Estimates, from a fitted model

# ML-estimated coefficient of linear thermal expansion [10⁻⁶/K]; ML-estimated characteristic Debye temperature [K]; ML-estimated volume per atom [Å³]; ML-estimated formation enthalpy [eV/atom]; ML-estimated Vickers hardness [GPa]
holmium gallium sulfide Ho3GaS6: 10.7 287 22.3 -1.99 4.10
O3Br: 45.5 210 15.82 0.03 1.62
SP3 (Im-3): 15.0 266 21.3 -0.16 2.82
C3P: 11.4 477 12.29 0.26 18.7
NbN0.9016Ir0.0784 (Fm-3m): 6.9 483 11.14 -1.09 17.1
erbium mercury sulfide Er2Hg3S6: 9.5 178 24.1 -1.17 1.56
lutetium silver sulfide LuAgS2: 10.9 213 21.7 -1.49 1.83
sodium germanide Na24Ge136: 13.5 281 22.3 -0.03 3.74
Y6W9C7: 6.6 368 15.38 -0.33 8.7
SrFe(GeO3)2 (C2/c): 10.3 410 12.76 -2.21 6.1
Ba9Sn3N2 (P-3m1): 17.4 157 36.8 -0.70 1.54
Ga4SnGe4: 12.6 285 22.0 -0.04 3.66
calcium vanadium oxide Ca2V6O17: 9.4 453 13.06 -2.62 6.6
iron oxide Fe3O: 9.3 329 11.06 -0.54 5.9
KSi2S: 19.8 306 25.6 -0.64 2.31
Ru(WO4)2: 4.5 349 13.86 -1.85 7.8